## amorphous GeO₁.₆₆N₀.₂₂₆
ML-HSE06 results
remark: a learned potential made the glass
predicted E_gap (incl. tail states): 3.85 eV

## Ta₃Re₂N in P4₁32
ML-r2SCAN results
bulk modulus: 299 GPa

## TiCu₉As₂ in R3̄m
ML-r2SCAN results
Drude plasma energy ħΩ_p: 3.70 eV

## BaCa7Mg5 in Imm2, (001) surface
ML-r2SCAN results
E_vac − EF: 2.76 eV

## trigonal SrZn₂P₂(0001) covered by cubic lanthanum monosulfide (100)
ML-r2SCAN+rVV10 with HSE06 band edges results
remark: this method failed a lab check
ΦBn: 0.34 eV

## Li₂RbCrBr₆ in P2₁/c
ML-r2SCAN+U+rVV10 results
predicted band gap Eg: 2.22 eV

## (110) HgMg₃O₄ surface in I4̄2m
ML-r2SCAN results
surface energy per unit area: 1.19 J/m2

## ScSi on InAlP2(001)
ML-r2SCAN results
interface energy per unit area: -0.35 J/m2

## amorphous Ta₃₀Se₅₃S₁₇
ML-r2SCAN+rVV10 results
remark: a learned potential made the glass
density (d): 6.89 g/cm3

## La2HfO5 in I4/m, (211) surface
an ML model of the study of adsorption in HSE06+D4 (starting from r2SCAN's structures) results
E_ads(H) from HSE06+D4: 0.73 eV

## Ca2NiMoO6 in P21/c, (010) surface
ML-r2SCAN+rVV10 results
E_vac − E_VBM: 6.14 eV

## HfGa2GeN4 in I-42m, (102) surface
ML-r2SCAN+rVV10 results
E_vac − E_VBM: 4.62 eV

## Ta2Mn2NbAlFeCo in Pm
ML-HSE06 results
predicted band gap Eg: 0.00 eV

## diamond(110) with a zirconium monosilicide overlayer
ML-r2SCAN with HSE06 band edges results
remark: this method failed a lab check
ΦBn: 4.28 eV

## CoSr3 in P42/mnm
ML-PBEsol results
intrinsic resistivity at 300 K: 48 μΩ-cm

## amorphous Y50Si37Al13 oxynitride with 35% N
ML-r2SCAN results
remark: a learned potential made the glass
energy of formation (E_form): -2.70 eV per atom